Estimated by a model fitted to DFT

NiSi<sub>2</sub>(111) on a Mo(100) substrate
functional: ML-predicted r2SCAN+rVV10
work of separation: 4.6 J/m²

F-43m GaAs(111)B on P-3m1 BaMg2As2(0001)
functional: ML-predicted r2SCAN+rVV10
work of separation: 1.3 J/m²

Fd-3m LaRh2(100) on P-43m Cu3TaSe4(100)
functional: ML-predicted r2SCAN+rVV10
remark: this method failed a lab check: work of separation
work of separation: 1.9 J/m²

Ba(110) on TaSi2(11−21) (C40 structure)
functional: ML-predicted r2SCAN+rVV10
remark: this method has passed no lab check, and failed one on pairs that react
work of separation: 1.9 J/m²

Co(0001)/MoC(10−11)
functional: ML-predicted r2SCAN+rVV10
remark: this method has passed no lab check, and failed one on pairs that react
work of separation: 4 J/m²

Sr(001) on BaO-ended BaSnO3(001) (cubic perovskite structure)
functional: ML-predicted r2SCAN+rVV10
remark: this method failed a lab check: a work of adhesion's change between two substrates
work of separation: 0.9 J/m²

Pb(110) on an Ir<sub>2</sub>P(100) substrate
functional: ML-predicted r2SCAN+rVV10
work of separation: 3 J/m²

Pm-3m VIr3(110) on P-3m1 MgCl2(0001)
functional: ML-predicted r2SCAN+rVV10
remark: this method failed a lab check: work of separation
work of separation: 0.4 J/m²

P4132 Ta3Al2C(110) on P213 OsSi(110)
functional: ML-predicted r2SCAN+rVV10
remark: this method failed a lab check: work of separation
work of separation: 4.7 J/m²

CuAu(101)/Ta-terminated tungsten carbide-type TaN(0001)
functional: ML-predicted r2SCAN+rVV10
remark: this method has passed no lab check, and failed one on pairs that react
work of separation: 4.3 J/m²

Fd-3m HfMo2(110) on Pnma GeS(001)
functional: ML-predicted r2SCAN+rVV10
remark: this method failed a lab check: work of separation
work of separation: 3.5 J/m²

InGaSb<sub>2</sub>(100) [zincblende (110)] on a FeSi(110) substrate
functional: ML-predicted r2SCAN+rVV10
work of separation: 2.1 J/m²

TiAl(101)/BeAl<sub>2</sub>O<sub>4</sub>(100)
functional: ML-predicted r2SCAN+rVV10
remark: this method failed a lab check: a work of adhesion's change between two substrates
work of separation: 1.9 J/m²

NbRh<sub>3</sub>(110) on a TaN(10-10) (P-62m) substrate
functional: ML-predicted r2SCAN+rVV10
work of separation: 4.9 J/m²

TaMoN(001) on a NbSb<sub>2</sub>(001) substrate
functional: ML-predicted r2SCAN+rVV10
work of separation: 2 J/m²

I4/m Ti5Te4(110) on P21/c Bi2O3(010)
functional: ML-predicted r2SCAN+rVV10
remark: this method failed a lab check: work of separation
work of separation: 0.6 J/m²

TiW(110) [bcc (110)] on a Bi<sub>2</sub>O<sub>2</sub>S(110) substrate
functional: ML-predicted r2SCAN+rVV10
remark: this method failed a lab check: work of separation
work of separation: 3 J/m²

Ni<sub>3</sub>C(01-12) on a Ti<sub>2</sub>O<sub>3</sub>(0001) substrate
functional: ML-predicted r2SCAN+rVV10
work of separation: 3.2 J/m²

FeSn(0001) on a SiS<sub>2</sub>(100) substrate
functional: ML-predicted r2SCAN+rVV10
remark: this method failed a lab check: work of separation
work of separation: 1.5 J/m²

CuS(0001) on a NaI(100) substrate
functional: ML-predicted r2SCAN+rVV10
remark: this method failed a lab check: work of separation
work of separation: 0.4 J/m²

Zn(0001) on ZrSiO4(100) (zircon structure)
functional: ML-predicted r2SCAN+rVV10
remark: this method failed a lab check: a work of adhesion's change between two substrates
work of separation: 0.6 J/m²

I4/mcm CuAl2(211) on Immm V3B4(001)
functional: ML-predicted r2SCAN+rVV10
work of separation: 4.1 J/m²

Zr(0001)/PtCoO<sub>2</sub>(01−12)
functional: ML-predicted r2SCAN+rVV10
remark: this method has passed no lab check, and failed one on pairs that react
work of separation: 4.4 J/m²

Pb(100) on a Pd<sub>3</sub>S(001) substrate
functional: ML-predicted r2SCAN+rVV10
work of separation: 2.3 J/m²

P21/m ZrTe3(001) on Pnnm Zr2Se(100)
functional: ML-predicted r2SCAN+rVV10
work of separation: 1.1 J/m²

Al(001)/C-terminated W<sub>2</sub>C(110)
functional: ML-predicted r2SCAN+rVV10
remark: this method has passed no lab check, and failed one on pairs that react
work of separation: 2.7 J/m²

Na(110) on a ZnAs<sub>2</sub>(010) substrate
functional: ML-predicted r2SCAN+rVV10
remark: this method failed a lab check: work of separation
work of separation: 0.8 J/m²

Pbcn Mo2C(101) on R-3m Pt3Te4(0001)
functional: ML-predicted r2SCAN+rVV10
work of separation: 2.1 J/m²

CrB(111) on a ZrGe(001) substrate
functional: ML-predicted r2SCAN+rVV10
work of separation: 2.7 J/m²

As(0001) on a NbIr<sub>3</sub>(110) substrate
functional: ML-predicted r2SCAN+rVV10
work of separation: 2.9 J/m²

P63/mmc Zr(10-10) on Pnma YAlO3(100)
functional: ML-predicted r2SCAN+rVV10
remark: this method failed a lab check: work of separation
work of separation: 2.3 J/m²

Pb<sub>2</sub>OClF(111) on a Ba<sub>2</sub>CaWO<sub>6</sub>(110) substrate
functional: ML-predicted r2SCAN+rVV10
work of separation: 0.8 J/m²